Calculated results with some random noise added

Within approximate HSE06, the nearest-neighbour pair of the Al vacancy and Zr occupying one Al site in 2H-AlN (remark: v_Al can rearrange into a lower defect) is found to have a charge-conserving binding energy for Zr_Al(+1) + v_Al(-1) → Zr_Al–v_Al(0) of 1.34 eV.